{"compound": "P212121 BaSiO3(001) on P21/c PrCuS2(001)", "method": "ML-r²SCAN+rVV10", "remark": "this method failed a lab check", "ideal work of separation [J/m^2]": 0.73}
{"compound": "I-42d CdSnAs2(110) on P-4m2 Ga2AsP(100) [zincblende (110)]", "method": "ML-r²SCAN+rVV10", "remark": "this method failed a lab check", "ideal work of separation [J/m^2]": 1.30}